At the ML-DFT-r2SCAN level, melt-quenched amorphous Si–Sc–La–Zr–O (16.8 at.% Si, 9 at.% Sc, 6.1 at.% La, 3.9 at.% Zr and 64.2 at.% O) (remark: a learned potential made the glass) shows an energy of formation per atom of -3.3 eV per atom. According to ML-r2SCAN+D3, melt-quenched amorphous GeAsSe (atomic ratio Ge:As:Se = 31:17:52) (remark: a learned potential made the glass) has an energy of formation per atom of -0.1 eV per atom. At the ML-DFT-r2SCAN level, amorphous As53Sc41Y6 oxide (remark: a learned potential made the glass) shows an energy of formation per atom of -2.7 eV per atom. At the ML-DFT-r2SCAN level, melt-quenched amorphous Ta–Y–Ti–O–N (19.8 at.% Ta, 12.2 at.% Y, 4 at.% Ti, 40.3 at.% O and 23.7 at.% N) (remark: a learned potential made the glass) shows an energy of formation per atom of -2.4 eV per atom. According to ML-r2SCAN+D3, amorphous Ge31As22S47 (remark: a learned potential made the glass) has an energy of formation per atom of -0.1 eV per atom. According to ML-r2SCAN+D3, melt-quenched amorphous GaGeSe (atomic ratio Ga:Ge:Se = 9:7:84) (remark: a learned potential made the glass) has an energy of formation per atom of -0.1 eV per atom. At the ML-r2SCAN+D3 level, melt-quenched amorphous GaGeS (atomic ratio Ga:Ge:S = 11:19:70) (remark: a learned potential made the glass) shows an energy of formation per atom of -0.3 eV per atom. According to ML-r2SCAN+D3, melt-quenched amorphous GaGeSe (atomic ratio Ga:Ge:Se = 21:19:60) (remark: a learned potential made the glass) has an energy of formation per atom of -0.4 eV per atom.